ML-HSE06 predicts that a (101) slab of AgCd2AlSe4 (I-42m) (from the bulk band edges) has an ionisation energy of 6.29 eV.
ML-HSE06 predicts that C14H12CdN6O2Nb2 (P2_1/c) has a predicted band gap Eg of 2.89 eV.
ML-r2SCAN predicts that amorphous Si67Y33 oxide (remark: a learned potential made the glass) has a predicted band gap including tail states of 4.72 eV.
ML-HSE06 gives the V_Cu defect in Na2Cu2US4 (C2/m) (remark: further charges may be stable) an ε(-/0) − Ev of 0.15 eV.
ML-HSE06 gives the Cr_Cu defect in Cu2MnSiSe4 (I-42m) (remark: further charges may be stable) an ε(0/+) − Ev of 0.79 eV.
ML-r2SCAN gives a (0001) slab of cobalt(II) sulfide (P6_3/mmc) a vacuum work function of 5.48 eV.
ML-r2SCAN gives LaS on ZnO(000-1) an interface energy E_int of -2.07 J/m2.
ML-HSE06 predicts that KTlI4 (I41/a) has an electronic dielectric constant of 4.41.
ML-PBEsol predicts that a (112) slab of HfAl2Ge (I4/mmm) has a vacuum work function of 4.29 eV.
ML-r²SCAN+rVV10 gives amorphous Hf79W12Mg9 oxide (remark: a learned potential made the glass) a Young's modulus of 125 GPa.
ML-r²SCAN+rVV10 predicts that a (100) slab of Ba3Al2Bi4 (C2/c) has an ionisation energy of 3.08 eV.
ML-r²SCAN+rVV10 gives amorphous Ti77Zr23 oxide (remark: a learned potential made the glass) a density ρ of 4.34 g/cm³.
ML-r2SCAN gives Pt solute in Al at 800 K a Gibbs free energy of grain boundary segregation of -0.56 eV.
ML-r²SCAN and r²SCAN+rVV10 predicts that InAlF6 (C2/m) has an electronic dielectric constant of 2.09.
ML-r²SCAN+rVV10 with HSE06 band edges predicts that Ir(001) on InTaO4(−111) (wolframite structure) has a ΦBn of 2.36 eV.
ML-r2SCAN gives Tb2Hf2O5Se2 (I4/mmm) (calculated at 300 K) a lattice thermal conductivity κl in the absence of isotopic disorder of 6.6 W/mK.
ML-r²SCAN+rVV10 predicts that the interface between In(101) and MnP-structured PtSi(111) (remark: this method failed a lab check) has an ideal work of separation of 1.73 J/m2.
ML-r²SCAN+rVV10 with HSE06 band edges gives Nb(110) on ThO2(111) (fluorite structure) a ΦBn of 1.70 eV.
ML-r2SCAN gives Cu6Pd3Te5 (C2/m) a predicted band gap Eg of 0.00 eV.
ML-r²SCAN+rVV10 predicts that the interface between Co(0001) and bixbyite-structured Sc2O3(110) (remark: this method failed a lab check) has an ideal work of separation of 1.35 J/m2.
ML-r²SCAN+rVV10 predicts that a dilute Ni solute in bismuth (R-3m) has a solution energy relative to the elemental solute of 1.80 eV.
ML-HSE06 predicts that Ba2N2At (C2/c) has a predicted band gap Eg of 0.44 eV.
ML-r2SCAN predicts that Ta and Sb on each other's sites in Hf3Ta3Sb2 (Pm-3n) (charge: 0) has an energy cost of swapping two nearby atoms of 0.87 eV.
ML-r2SCAN gives Ca8MgZn2N2 (P3m1) a modulus of elasticity in shear of 14.3 GPa.
ML-r2SCAN gives a Ta3Ti/a-HfO2 gate stack, interfacial oxygen 7 nm⁻² (remark: a learned potential made the glass) an unrelaxed Wad of 3.06 J/m2.
ML-r2SCAN gives a (110) slab of NiSc2O4 (P4_2/mbc) an ionisation energy of 4.95 eV.
ML-r²SCAN+rVV10 gives a bilayer of La2AsI2 (remark: this method failed a lab check) a W_sep of 0.205 J/m2.
ML-r2SCAN predicts that Mo and V on each other's sites in Ta2V3Tc3Mo6Ru4 (Fm-3m) (charge: 0) has an energy cost of swapping two nearby atoms of -0.21 eV.
ML-r2SCAN gives Y5IrIn4 (P4/mmm) an unscreened plasma frequency of 3.56 eV.
ML-r²SCAN+rVV10 with HSE06 band edges predicts that monolayer SnO on Au(111) (remark: this method failed a lab check) has a ΦBn of 1.49 eV.
an ML model of a dielectric-dependent hybrid + SOC gives BiScO3/KTa0.25Sb0.75O3 on Sr0.5Ca0.5TiO3(001) (remark: this method failed a lab check) a CBM of KTa0.25Sb0.75O3 relative to BiScO3 of -1.43 eV.
ML-r²SCAN+rVV10 with HSE06 band edges gives the hexagonal BN(0001)/rhombohedral Al2O3(0001) heterointerface a VBM of BN relative to Al2O3 of 0.16 eV.